Machine-learning estimates, not calculations

B2 ErMg(110) grown on rock-salt LiF(100) by ML-estimated r2SCAN+rVV10 (remark: this method failed a lab check: work of separation) => separation work 0.52 J/m2
hexagonal ScB2(10-11) grown on tetragonal NbAs(001) by ML-estimated r2SCAN+rVV10 => separation work 3.7 J/m2
fcc Cu(100) grown on rhombohedral RbPrSe2(10-14) by ML-estimated r2SCAN+rVV10 (remark: this method failed a lab check: work of separation) => separation work 1 J/m2
Ir(001)–Ta-terminated TaB2(0001) (aluminium diboride type) interface by ML-estimated r2SCAN+rVV10 (remark: this method has passed no lab check, and failed one on pairs that react) => ideal work of separation (W_sep) 7.18 J/m2
P6/mmm NdGa2(10-12) on Pm-3m TmAu(111) by ML-estimated r2SCAN+rVV10 => separation work 2.4 J/m2
cubic Fe(100) grown on cubic Co2MnSi(211) by ML-estimated r2SCAN+rVV10 => separation work 4.26 J/m2
chalcopyrite CuInTe2(103) grown on zircon-type CaCrO4(101) by ML-estimated r2SCAN+rVV10 => separation work 0.69 J/m2
tetragonal MnAl(001) grown on rhombohedral KPrTe2(0001) by ML-estimated r2SCAN+rVV10 (remark: this method failed a lab check: work of separation) => separation work 0.35 J/m2
tetragonal ZnGeP2(100) grown on tetragonal ZnGa2S4(100) by ML-estimated r2SCAN+rVV10 => separation work 1.67 J/m2
hexagonal Al5C3N(0001) grown on rhombohedral KLaO2(0001) by ML-estimated r2SCAN+rVV10 => separation work 0.28 J/m2
rhombohedral Sb(0001) grown on hexagonal WB2(0001) by ML-estimated r2SCAN+rVV10 => separation work 2.29 J/m2
hexagonal NiSb(0001) grown on hexagonal SrPd5(10-10) by ML-estimated r2SCAN+rVV10 => separation work 3.56 J/m2
CdSb-type ZnAs(010) grown on tetragonal MgF2(100) by ML-estimated r2SCAN+rVV10 => separation work 0.52 J/m2
C15 PrMg2(110) grown on hexagonal TaB2(10-11) by ML-estimated r2SCAN+rVV10 => separation work 2.73 J/m2
α-MoGe2(001) grown on tetragonal TiGa3(112) by ML-estimated r2SCAN+rVV10 => separation work 2.93 J/m2
orthorhombic Si2N2O(110) grown on monoclinic InTaO4(010) by ML-estimated r2SCAN+rVV10 => separation work 2.68 J/m2
cubic AuZn(100) grown on tetragonal Sn(101) by ML-estimated r2SCAN+rVV10 => separation work 1.65 J/m2
RuAl(110) on TaN-ended TaN(0001) (ε-TaN structure) by ML-estimated r2SCAN+rVV10 (remark: this method has passed no lab check, and failed one on pairs that react) => ideal work of separation (W_sep) 2.77 J/m2
tetragonal MnPd(110) grown on orthorhombic BaZnF4(110) by ML-estimated r2SCAN+rVV10 (remark: this method failed a lab check: work of separation) => separation work 0.95 J/m2
Pnnm CuSe2(010) on I-42m Cu2ZnSiTe4(110) by ML-estimated r2SCAN+rVV10 (remark: this method failed a lab check: work of separation) => separation work 0.38 J/m2
rhombohedral Ti5Al2C3(0001) grown on tetragonal Hf5Te4(100) by ML-estimated r2SCAN+rVV10 => separation work 1.81 J/m2
cubic HfN(100) grown on tetragonal MnGa(001) by ML-estimated r2SCAN+rVV10 => separation work 2.62 J/m2
P-3m1 CaMg2N2(0001) on C2/m MnPS3(001) by ML-estimated r2SCAN+rVV10 => separation work 0.6 J/m2
CaCu5-type YCo5(11-21) grown on hexagonal Tb(0001) by ML-estimated r2SCAN+rVV10 => separation work 3.73 J/m2
tetragonal InGaP2(001) [zincblende (100)] grown on monoclinic Gd3BiO3(100) by ML-estimated r2SCAN+rVV10 => separation work 1.05 J/m2
tetragonal Cu2CdSiTe4(103) grown on tetragonal AgAlSe2(103) by ML-estimated r2SCAN+rVV10 => separation work 0.91 J/m2
fcc Au(100) grown on tetragonal VNi3(001) by ML-estimated r2SCAN+rVV10 => separation work 3.7 J/m2
Pmmn RuB2(001) on Cmcm Hf3AlN(001) by ML-estimated r2SCAN+rVV10 => separation work 4.04 J/m2
SiO2(001) (P41212) grown on orthorhombic Sr2Ge(100) by ML-estimated r2SCAN+rVV10 => separation work 2.62 J/m2
cubic TlBr(110) grown on orthorhombic perovskite NaMgF3(010) by ML-estimated r2SCAN+rVV10 => separation work 0.35 J/m2
rhombohedral NiS(02-21) grown on orthorhombic Sn2S3(001) by ML-estimated r2SCAN+rVV10 (remark: this method failed a lab check: work of separation) => separation work 0.52 J/m2
cubic CoSi(100) grown on tetragonal Cu2HgSiTe4(001) by ML-estimated r2SCAN+rVV10 (remark: this method failed a lab check: work of separation) => separation work 1.51 J/m2